Approximate values from a learned model for possibly hypothetical materials (not first-principles results):

Task: estimate the ML-r2SCAN+rVV10 with HSE06 band edges result for the NaCl(110) (Fm-3m)/WSe2(0001) (P6_3/mmc) heterojunction.
Answer: valence-band edge of NaCl above that of WSe2 -2.5 eV

Task: estimate the ML-r2SCAN+rVV10 with HSE06 band edges result for the SiC2N4(100) (Pn-3m)/HfO2(010) (Pbca) heterojunction.
Answer: valence-band edge of SiC2N4 above that of HfO2 1.3 eV